Estimates, from a fitted model

For each compound: ML-estimated band gap [electron-volts]; ML-estimated Hill shear modulus [GPa]; ML-estimated enthalpy of formation [eV per atom]; ML-estimated bulk modulus [GPa]
Hf2CaSr2O7 5.73 80 -3.63 140
V4.5Ta0.5O9 0.51 80 -2.63 200
ZnSe0.01S0.99 3.61 33 -1.06 77
Al0.56Ga0.44N 4.67 120 -1.25 210
La2Rb2Sb2S9 2.30 14 -1.28 25
GeSeS 2.55 12 -0.40 18
SnIF 2.81 9 -1.39 21
FeVBi2S6 0.71 22 -0.58 41
Pr5As2Cl3S9 2.54 24 -1.80 48
BaYTi0.08Si3.92N7 4.50 110 -1.49 180
CaEu0.06Ce1.94S4 2.18 35 -2.44 69
NbAg3Se4 2.05 11 -0.45 23
In1.73Ga0.27CuS3.5 1.57 25 -0.68 63
As0.21P0.79 0.34 24 -0.05 30
WCaBa2S6 1.71 23 -1.69 53
Pt3Sr2C8N10 3.65 10 -0.07 31
InSe0.09Te0.91 0.55 16 -0.41 33
Rb0.96Cs0.04PbBr3 2.64 7.1 -1.40 15
Hg2.85Zn0.15O2Br2 2.23 11 -0.60 48
AgAl0.19Ga0.81O2 2.58 52 -1.60 170
H16Zr3C6Cl6O14 4.95 10 -1.33 16
Er0.82Al0.18H3 3.03 46 -0.49 74
La0.57Y0.43H3 (Fm-3m) 2.20 46 -0.61 71
Ru2S7Bi2 0.39 34 -0.43 65
La0.96Cr0.06Fe0.94O3 2.11 75 -2.85 170
Cu0.3Zn0.7O 2.24 42 -1.48 130
Li2Tm2B6Pb2O17 3.44 49 -2.55 110
Ag2NaSbS4 2.20 11 -0.42 35
AsTe2Cu 0.73 22 -0.08 45
LiO6TaYb2 3.98 72 -3.39 140
LaAgTe3O8 3.48 24 -1.61 48
Rh4GaO8 1.79 76 -1.18 240